Machine-learning estimates, not calculations

Formula, Theory, Remark, Work of separation [J/m²]
C2/m TiO(201) on R-3m RbTbSe2(10-11), surrogate r²SCAN+rVV10, this method failed a lab check: work of separation, 1.13